Surrogate-model predictions

monoclinic ZrO2 [P21/c], nearest-neighbour configuration of a single Si atom replacing Zr and Ge on the Zr sublattice by estimated HSE06 => binding energy (positive if they attract) (Ge_Zr(0) + Si_Zr(+1) → Ge_Zr–Si_Zr(+1)) 0.66 eV
4H-SiC, diffusion of silicon-site vanadium via silicon vacancies, q = -1 by ML-predicted DFT (r2SCAN) => migration barrier 4.45 eV
Ge [Fd-3m], Ta(i) in charge state 0, diamond-cubic by estimated r2SCAN => diffusion barrier 1.78 eV
zinc-blende SiGe [F-43m], complex of In substituting for Ge and one Nb atom in place of a host Ge atom at nearest-neighbour separation, an ordered alloy by ML-HSE06 => complex binding energy with E_F at the conduction band's bottom 0.12 eV
orthorhombic Si2N2O, Mo at a site normally held by Si immediately neighbouring Cu substituting for Si by ML-estimated HSE06 => association energy for Cu_Si(-1) + Mo_Si(+1) → Cu_Si–Mo_Si(0) 2.13 eV
zinc-blende InP, F_P substitution next to substitutional manganese on the indium sublattice by surrogate HSE06 => binding energy (positive if they attract) (F_P(+1) + Mn_In(-1) → F_P–Mn_In(0)) 0.91 eV
α-quartz SiO2 [P3221], silicon vacancy next to an extra, interstitial fluorine atom by surrogate HSE06 => association energy for v_Si(0) + F_i(-1) → v_Si–F_i(-1) 1.7 eV
AlN (aluminum nitride), N interstitial neighboring a vanadium interstitial by ML-HSE06 => binding energy (positive if they attract) (N_i(-1) + vanadium_i(0) → N_i–vanadium_i(-1)) 2.03 eV
ZB GaAs, Sn_Ga-Fe_i complex by estimated HSE06 (remark: shallow levels aren't counted) => transition level above valence band (+2/+1) 0.38 eV
anatase TiO2, C-on-O substitution and a single In atom replacing Ti on neighbouring sites by ML-HSE06 (remark: shallow levels aren't counted) => energy of the +5/+3 transition above the valence band top 2.56 eV
tetragonal SrTiO3 [I4/mcm], Sn_Sr substitution beside lanthanum replacing a titanium atom by surrogate HSE06 (remark: shallow levels aren't counted) => transition level above valence band (+1/-1) 2.69 eV
hexagonal La2O3, nearest-neighbor pair of Te replacing an O atom and Ca at a La site by ML-HSE06 (remark: shallow levels aren't counted) => +5/+3 level relative to the VBM 0.99 eV